Values estimated by a neural network for real and hypothetical materials.

Calculations on SmRuP (Pnma, #62) with ML-r2SCAN yield a C33 of 185 GPa.
Calculations on Pd3Ni (P21/m, #11) with ML-r2SCAN yield a C33 of 269 GPa.